Learned estimates of DFT results (not first-principles results):

According to ML-r2SCAN+rVV10, hafnium scandium oxynitride glass (Sc/(Hf+Sc) = 0.27, N/(N+O) = 0.29) (remark: a learned potential made the glass) has a formation energy of -3.14 eV/atom. At the ML-r2SCAN+rVV10 level, Cs2Ba2O3 (I213) shows an estimated band gap of 2.14 eV. According to ML-r2SCAN+rVV10, a (001)-oriented surface of Ga3N2Sn (Pmmn, no. 59) has a work function of 4.47 eV. According to ML-DFT-r2SCAN, Se3Zr2 (R-3, no. 148) has a bulk modulus of 67 GPa.